These calculated values have been blurred a little, so none is exact

diamond, As substituting for C and a single As atom replacing C on neighbouring sites; approximate HSE06 (remark: As_C–As_C(0) has rearranged away from the named sites; the host may rearrange around As_C–As_C(0); As_C–As_C(0) may not be converged; As_C–As_C(-1) has rearranged away from the named sites; the host may rearrange around As_C–As_C(-1); As_C–As_C(-1) may not be converged); energy of the 0/-1 transition below the conduction band bottom: 0.6 eV
baddeleyite-type HfO2, S_O-Sr_Hf complex; approximate HSE06 (remark: S_O–Sr_Hf(+4) may not be converged); +4/+2 transition level relative to the CBM (downward): 4.36 eV
monoclinic ZrO2 in P21/c, Sc_Zr-V_O complex; approximate HSE06; charge transition level (0/-1) below the conduction band minimum: 0.73 eV